ML-r2SCAN with HSE06 band edges gives the S$_\text{F}$ defect in rhombohedral IrF$_{3}$ (iridium trifluoride) (R-3c, No. 167) (remark: further charges may be stable) an acceptor ionization energy (0/-) of 2.6 eV.